Estimated by a model fitted to DFT

When S atom at an interstitial site in charge state 0 in zinc-blende ZnSe is calculated with ML-estimated r2SCAN, the migration barrier is 0.66 eV.
When B migration by the interstitial mechanism in YF3 in Pnma (orthorhombic, charge -1) is calculated with ML-predicted r2SCAN, the long-range migration barrier is 1.18 eV.
We ran ML-r2SCAN on the -1 state of interstitial As in ZnTe (zinc-blende) and found that its kinetic barrier to long-range diffusion is 0.58 eV.
When Ti_Si + V_Si complex in charge state 0 in SiC in F-43m (3C) is calculated with ML-estimated r2SCAN, the kinetic barrier to long-range diffusion is 5.33 eV.
When Mn interstitial in charge state 0 in GeO2 (rutile) is calculated with ML-r2SCAN, the migration barrier is 0.42 eV.
When vacancy-mediated Cl_O (V_O partner) carrying total charge +1 in ZrO2 (tetragonal) is calculated with ML-estimated HSE06, the activation energy for migration is 3.64 eV.
We ran ML-predicted r2SCAN on the interstitial Cr atom [0] in α-Al2O3 and found that its migration barrier is 2.95 eV.
We ran ML-predicted r2SCAN on I migration by the interstitial mechanism in ZnS in F-43m (zinc-blende, charge +1) and found that its kinetic barrier to long-range diffusion is 0.68 eV.